Estimates, from a fitted model

# ML-estimated band gap [eV]; ML-estimated Young modulus [GPa]; ML-estimated modulus of rigidity [GPa]
In<sub>0.95</sub>Ga<sub>0.05</sub>P, 1.43 86 34.1
Ag0.5Li1.5SnS3 (Cmc21), 2.26 41.3 15.9
LiNb<sub>3</sub>(BO<sub>3</sub>)<sub>4</sub>, 1.88 150 58
Ba<sub>5</sub>In<sub>2.8</sub>Ga<sub>1.2</sub>Te<sub>4</sub>S<sub>7</sub>, 2.10 46.1 17.7
V<sub>2</sub>Cu<sub>9</sub>P<sub>3</sub>Se<sub>17</sub>, 1.03 46.9 17.8
YMg<sub>4</sub>Pr<sub>3</sub>O<sub>10</sub>, 5.31 201 82
Sr<sub>2</sub>CoGe<sub>2</sub>S<sub>6</sub>O (No. 113), 2.58 57 22.1
Y<sub>5</sub>Si<sub>3</sub>N<sub>9</sub>, 3.61 226 87
H<sub>5</sub>As<sub>3</sub>SN<sub>4</sub>Cl<sub>4</sub>O<sub>2</sub>, 3.56 17.5 6.9
Zn<sub>2.2</sub>Mn<sub>0.8</sub>N<sub>2</sub> (No. 206), 1.58 167 65
KLa(TeO<sub>3</sub>)<sub>2</sub>, 3.79 54 21.3
AgZnAsS<sub>3</sub>, 2.12 48.8 18.5
Ag0.635Ga0.62Ge0.3Si0.075S2, 2.82 55 20.7
Sr<sub>3</sub>Li<sub>6</sub>Zr<sub>3</sub>HfSe<sub>14</sub>, 1.66 65 26.5
Cs13.25K0.75Al4O13, 3.94 33.8 12.5
SrAsS<sub>3</sub> (No. 14), 2.68 43.5 17.2
ReO1.2N1.8, 1.31 99 39.4
Ba<sub>2</sub>Sr<sub>0.95</sub>Ca<sub>0.05</sub>B<sub>2</sub>O<sub>6</sub>, 5.70 76 29.8
Be3Al2Ge6O18 (P6/mcc), 6.66 174 64
CaTeP<sub>2</sub>WO<sub>10</sub>, 3.19 86 34.4
Cd<sub>0.97</sub>Cu<sub>0.03</sub>Te, 1.48 37.2 13.8
Ba<sub>2</sub>InSbO<sub>6</sub>, 3.08 221 90
TlYSe<sub>2</sub>O<sub>6</sub>, 4.15 43.0 17.0
ZnZrS<sub>3</sub>, 2.08 65 25.7